According to ML-r²SCAN+rVV10 with HSE06 band edges, orthorhombic Sb$_2$Se$_3$(100)/pyrochlore Gd$_2$Ti$_2$O$_7$(110) (remark: 4f levels left out) has a band offset VBM(Sb$_2$Se$_3$) − VBM(Gd$_2$Ti$_2$O$_7$) of 2.06 eV. According to ML-r²SCAN+rVV10 with HSE06 band edges, rhombohedral AgScO$_2$(0001)/perovskite YCrO$_3$(100) has a band offset VBM(AgScO$_2$) − VBM(YCrO$_3$) of 0.88 eV. According to ML-r²SCAN+rVV10 with HSE06 band edges, C2/m Al2O3(100) on Fm-3m NaF(100), fit 2 has a band offset VBM(Al$_2$O$_3$) − VBM(NaF) of 2.09 eV. At the ML-r²SCAN+rVV10 with HSE06 band edges level, orthorhombic Cs$_2$S$_3$(010)/tetragonal SrWO$_4$(001) shows a band offset VBM(Cs$_2$S$_3$) − VBM(SrWO$_4$) of 3.54 eV. At the ML-r²SCAN+rVV10 with HSE06 band edges level, cubic CdSe(110)/cubic CoCr$_2$O$_4$(110) shows a band offset VBM(CdSe) − VBM(CoCr$_2$O$_4$) of 0.47 eV. At the ML-r²SCAN+rVV10 with HSE06 band edges level, tetragonal CdSnP$_2$(110)/trigonal SiO$_2$(10$\bar{1}$0), fit 3 shows a band offset VBM(CdSnP$_2$) − VBM(SiO$_2$) of 3.32 eV. At the ML-r²SCAN+rVV10 with HSE06 band edges level, tetragonal GeO$_2$(100)/B$_4$SiO$_8$(001) (C2/m) shows a band offset VBM(GeO$_2$) − VBM(B$_4$SiO$_8$) of -0.26 eV. According to ML-r²SCAN+rVV10 with HSE06 band edges, trigonal SrZn$_2$P$_2$(0001)/orthorhombic BaTiO$_3$(010) has a band offset VBM(SrZn$_2$P$_2$) − VBM(BaTiO$_3$) of 3.18 eV. At the ML-r²SCAN+rVV10 with HSE06 band edges level, Fm-3m Na2S(110) on Fd-3m ZnAl2O4(110) shows a band offset VBM(Na$_2$S) − VBM(ZnAl$_2$O$_4$) of 1.41 eV. According to ML-r²SCAN+rVV10 with HSE06 band edges, cubic GeTe(110)/cubic TiNiSn(110) has a band offset VBM(GeTe) − VBM(TiNiSn) of 0.59 eV. At the ML-r²SCAN+rVV10 with HSE06 band edges level, monoclinic Ga$_2$O$_3$(100)/tetragonal BaS$_3$(101) shows a band offset VBM(Ga$_2$O$_3$) − VBM(BaS$_3$) of -2.58 eV. At the ML-r²SCAN+rVV10 with HSE06 band edges level, hexagonal MoTe$_2$(0001)/half-Heusler DyNiSb(100) (remark: 4f levels left out) shows a band offset VBM(MoTe$_2$) − VBM(DyNiSb) of -0.75 eV.